These calculated values have been blurred a little, so none is exact.

Approximate HSE (6+/4+) defect level above the top of the valence band for the N–N complex (NO–NO) in anatase titanium dioxide (remark: N_O–N_O(+6) may not be converged; a level of N_O–N_O may be missing): about 1.3 eV.
Note that the approximate r²SCAN (2−/3−) defect level above the top of the valence band for the vacancy–H complex (V_W–Hᵢ) in 2H-tungsten diselenide (P6₃/mmc) (remark: at or just beyond a band edge in HSE06) is 0.97 eV.
In approximate PBE0, the (0/−) defect level above the top of the valence band associated with the Sn–F complex (Sn_Hf–Fᵢ) in monoclinic hafnium oxide (P2₁/c) (remark: Sn_Hf–F_i can rearrange into a lower defect) is 1.40 eV.
Estimated (0/−) defect level above the top of the valence band for Ge on Si's site next to a vacancy of N in β-Si3N4 (P63/m) (approximate r²SCAN): 2.4 eV.
When Ga on Si's site next to Ga on Si's site in diamond cubic Si (Fd-3m) is treated with approximate HSE, the (0/−) defect level above the top of the valence band is 0.6 eV.
Going by approximate r²SCAN, the (0/−) defect level above the top of the valence band for the N–C complex (N_C–Cᵢ) in diamond (carbon) should be about 3.7 eV.
If you need the (+/0) defect level above the top of the valence band for Li incorporated on the Mg sublattice (LiMg) in rocksalt magnesium oxide, approximate PBE0 gives 0.5 eV.
In the case of an O vacancy (VO) in alpha-alumina, the (2+/+) defect level above the top of the valence band from approximate r²SCAN is 2.12 eV.
The approximate r²SCAN data give the (3−/4−) defect level above the top of the valence band for the Mg–Mg complex (MgSi–MgSi) in α-quartz silica (P3₂21) (remark: Mg_Si–Mg_Si(-3) may not be converged; Mg_Si–Mg_Si(-4) may not be converged; Mg_Si–Mg_Si can rearrange into a lower defect) as 4.2 eV.
The value we adopt for the approximate HSE (3+/−) defect level above the top of the valence band of C on O's site next to Cl on O's site in monoclinic ZrO2 (P21/c) (remark: a level of C_O–Cl_O may be missing) is 3.49 eV.
Note on Hf on Zr's site next to interstitial F in monoclinic ZrO2 (P21/c) (remark: Hf_Zr–F_i(+1) can rearrange into a lower defect; Hf_Zr–F_i can rearrange into a lower defect): (+/0) defect level above the top of the valence band with approximate r²SCAN is about -0.21 eV.
For the F–Sc complex (FO–ScHf) in monoclinic hafnium oxide, approximate PBE0 gives the (+/0) defect level above the top of the valence band as about 1.01 eV.
This section concerns the P–vacancy complex (PSi–VC) in beta-silicon carbide, whose (2+/+) defect level above the top of the valence band in approximate r²SCAN is 0.49 eV.
The (0/−) defect level above the top of the valence band that approximate HSE assigns to the Sr–Y complex (SrHf–YHf) in ferroelectric orthorhombic hafnium oxide is about 0.62 eV.
